# Learned estimates of DFT results for real and hypothetical materials

compound, functional, remark, ΔV_th [V]
amorphous SiO2/HfO2 stack with an oxide layer whose cations are 75% barium and 25% tellurium, ML-r²SCAN, a learned potential made the glass; this method failed a lab check; the HfO2 is largely crystalline, -1.191
amorphous SiO2/HfO2 with an oxide layer of 50% Ce and 50% Pa, ML-r²SCAN, a learned potential made the glass; this method failed a lab check; the HfO2 is largely crystalline, -0.417
amorphous SiO2/HfO2 stack with an oxide layer whose cations are 75% titanium and 25% samarium, ML-r²SCAN, a learned potential made the glass; this method failed a lab check; the HfO2 is largely crystalline, -0.159
amorphous SiO2/HfO2 stack with an oxide layer whose cations are 75% bismuth and 25% lanthanum, ML-r²SCAN, a learned potential made the glass; this method failed a lab check; the HfO2 is largely crystalline, -0.712